Neither calculated nor measured, every value below is a machine-learned model's estimate of what the named method would find. Some random noise has been added.

If ML-predicted HSE06 is used for a vacant Se site as a nearest neighbour of the W interstitial in WSe2 (P63/mmc), the resulting neutral-pair binding energy is 2.76 eV.
For the pairing energy (isolated neutral defects minus neutral pair, positive if bound) for substitutional P on the Ge site adjacent to substitutional Br on the O site in quartz-type GeO2, the ML-predicted HSE06 value is 0.19 eV.
The ML-predicted HSE06 functional places the pair binding energy (neutral charge states, negative if unbound) for the Bi_O substitutional defect immediately neighbouring a single Li interstitial in Si2N2O (Cmc21) at 3.52 eV.
In the ML-predicted HSE06 description of Ge at a site normally held by C immediately neighbouring Hf at an interstitial site in C, the binding energy (drop in energy from two distant neutral defects to one neutral pair) is about 1.7 eV.
The table lists the ML-predicted HSE06 binding energy (neutral pair relative to its separate neutral parts, positive if bound) for wurtzite GaN with a single Cd atom replacing Ga sitting right next to vanadium occupying one Ga site as 3.66 eV.
The ML-predicted HSE06 value of the pairing energy (isolated neutral defects minus neutral pair, positive if bound) for the nearest-neighbour pair of S occupying one Se site and interstitial Cl in zinc-blende ZnSe is about 0.8 eV.
The ML-predicted HSE06 result for the binding energy of a complex of a single Co interstitial and one Au atom in an interstitial position at nearest-neighbour separation in SiC (F-43m) (remark: all defects neutral) is 2.1 eV.
Within the ML-predicted HSE06 approximation, the pair binding energy (neutral charge states, negative if unbound) for an empty Sr lattice site and Ta substituting for Sr side by side in SrTiO3 takes the value 3.5 eV.
The value we adopt for the ML-predicted HSE06 binding energy (energy released when two neutral defects form a neutral pair) of the nearest-neighbour pair of the Ga-on-W substitution and a single Mo adatom in monolayer WS2 is 3.1 eV.
In the case of a single B interstitial and As at a site normally held by Hf on neighbouring sites in Hf0.5Zr0.5O2 in hafnia's polar orthorhombic form, with Hf and Zr in alternate (001) planes (remark: all defects neutral), the binding energy from ML-predicted HSE06 is 3.2 eV.
ML-predicted HSE06 defect binding energy (pair and separate parts all uncharged, positive means bound) for Sc on the C sublattice directly beside Cl on the C sublattice in C: about 7.2 eV.
As for SnO (P4/nmm) containing one Ag atom in an interstitial position and an interstitial Nb atom as nearest neighbours, the complex binding energy (sum of the two neutral formation energies minus that of the neutral pair) with ML-predicted HSE06 comes out at 0.2 eV.
Method: ML-predicted HSE06; property: defect-defect binding energy; structure: the P-on-Sn substitution next to the N_O substitutional defect in rutile SnO2 (remark: all defects neutral); value: 2.0 eV.
The neutral-state binding energy obtained with ML-predicted HSE06 for the nearest-neighbour configuration of the B monovacancy and the N-on-As substitution in BAs (F-43m) is about 2.0 eV.
Turning to a single N interstitial adjacent to an extra W atom between lattice sites in cubic BN, the ML-predicted HSE06 neutral-pair binding energy (positive when the pair is more stable than its separate neutral parts) amounts to 5.3 eV.
The table lists the ML-predicted HSE06 neutral-state binding energy for the first-neighbour pair formed by As on the N sublattice and a single Nb interstitial in GaN as 0.9 eV.
In this work, the binding energy (drop in energy from two distant neutral defects to one neutral pair) for SnO2 (P42/mnm) containing the Ta-on-Sn substitution and a single Te atom replacing O as nearest neighbours at the ML-predicted HSE06 level is -0.6 eV.
What does ML-predicted HSE06 give for the neutral binding energy (referenced to the two isolated neutral defects, positive if pairing is favoured) of a complex of the Ta-on-Ga substitution and B on the In sublattice at nearest-neighbour separation in In0.5Ga0.5As, with In and Ga in alternate (001) planes (the real alloy is mostly random)? -0.04 eV.
